Approximate values from a learned model for materials that may not exist:

When interstitial O in Ba3(PO4)2 (R-3m) is calculated with ML-DD-RSH-CAM (remark: further charges may be stable), the transition level below conduction band (0/-1) is 4.3 eV.

We ran ML-r²SCAN on HfZr3N4 (Pm-3m) and found that its bulk over shear modulus is 1.6.

We ran ML-r2SCAN+U on Ni15MnSi8O32 (C2/m) and found that its largest atomic moment is 4 μB.

We ran ML-r²SCAN on InPd<sub>7</sub> (I4/mmm) and found that its hydrostatic bulk modulus is 174 GPa.

We ran ML-PBEsol on MnPtSi2 (P21/m) and found that its size of the spin polarisation at Fermi level is 0 %.

When V<sub>12</sub>Pt<sub>3</sub>Ir (Pmmm) is calculated with ML-r²SCAN, the Young's modulus is 292 GPa.

When TlGdW2O8 (C2/c) (at 300 K) is calculated with ML-r²SCAN, the lattice thermal conductivity in 100 nm grains is 1.6 W/(m K).

We ran ML-r2SCAN+rVV10 on ordered RaZrSe<sub>2.25</sub>S<sub>0.75</sub> (P6<sub>3</sub>cm) and found that its density is 6.0 g/cm³.

We ran ML-r²SCAN on Ta<sub>3</sub>Al<sub>3</sub>Ga<sub>6</sub>Cu<sub>6</sub>W (P4/mmm) and found that its size of the spin polarisation at Fermi level is 1 %.

We ran ML-r²SCAN on MnO(NO<sub>4</sub>) (P-1) (at 300 K) and found that its median free path (heat carriers) is 10 nm.

When Eu<sub>2</sub>O<sub>3</sub> (P-3m1) (at 300 K) is calculated with ML-r²SCAN, the frequency below which heat is carried (50%) is 66 cm-1.

When VO(AsO<sub>4</sub>) (P4<sub>2</sub>/mbc) is calculated with ML-r2SCAN shifted to the HSE06 gap, the refractive index at 589 nm (across c) is 2.1.

We ran ML-r²SCAN on SrCoSi<sub>3</sub> (I4mm) and found that its vibrational free energy (298 K) is 4 meV/atom.

We ran ML-r²SCAN on Sc<sub>4</sub>Y<sub>2</sub>N<sub>3</sub>Al<sub>3</sub> (C2/c) and found that its rms Fermi velocity is 3.0 ×10⁵ m/s.

When Na<sub>2</sub>PrTi<sub>2</sub>BiO<sub>8</sub> (P2<sub>1</sub>) is calculated with ML-r2SCAN shifted to the HSE06 gap, the refractive index at long wavelengths is 2.2.

When In2H6Ru3F9 (P-3) (at 300 K) is calculated with ML-r²SCAN, the median speed (heat carriers) is 1.9 km/s.

We ran ML-r2SCAN+U on BaBeSiO<sub>4</sub> (P6<sub>3</sub>) and found that its Debye temperature of the mean phonon frequency is 905 K.

When LaMg<sub>5</sub>P<sub>4</sub> (P-3m1) is calculated with ML-r²SCAN, the wavelength (dip in reflectance) is 670 nm.

We ran ML-r²SCAN on CsYGeS<sub>4</sub> (P2<sub>1</sub>) and found that its largest shear thickness coupling k2 is 0 %.

We ran ML-r2SCAN with HSE06's shift on a-Ta<sub>0.79</sub>Mg<sub>0.13</sub>Sn<sub>0.08</sub>O<sub>2.265</sub> (remark: a learned potential made the glass; this method failed a lab check) and found that its refractive index at 633 nm is 2.06.

We ran ML-r2SCAN+rVV10 on Pd4Ti5Al (P-1) and found that its Young's modulus is 149 GPa.

When Co<sub>7</sub>Ni<sub>2</sub>Ir (C2/m) is calculated with ML-r²SCAN, the spin polarisation of current is 47 %.

When Ni4AgSn2 (P4/nmm) is calculated with ML-r²SCAN, the spin polarisation at Fermi level is -8 %.

When YGa<sub>3</sub>Se<sub>4</sub> (R-3m) is calculated with ML-r2SCAN+rVV10, the hole mass (in the ab plane) is 0.6 m_e.

When ScGaAuAg (F-43m) is calculated with ML-r²SCAN, the reflectance (dip in reflectance) is 43 %.

We ran ML-r²SCAN on GeLa<sub>2</sub>Se<sub>4</sub> (Fd-3m) (at 300 K) and found that its median free path (heat carriers) is 9 nm.

When Ba2AlIr3O12 (R-3m) is calculated with ML-r²SCAN, the size of the spin polarisation at Fermi level is 0 %.

We ran ML-r²SCAN on Y<sub>4</sub>Pt<sub>2</sub>Ga<sub>5</sub> (P2/m) and found that its cohesive energy is 4.7 eV/atom.

We ran ML-r²SCAN on WPd<sub>2</sub>Pt<sub>3</sub> (Fd-3m) and found that its bulk over shear modulus is 2.7.

We ran ML-PBEsol on Ba7Ga3Fe7CoAg28 (P6/mmm) and found that its volume is 21 Å³/atom.

When Bi<sub>24</sub>ScGa<sub>7</sub>O<sub>48</sub> (Cm) is calculated with ML-r²SCAN, the highest longitudinal phonon frequency at gamma is 733 cm-1.

We ran ML-r2SCAN+rVV10 on YSnON (Pca21) and found that its hole density of states mass is 1.5 m_e.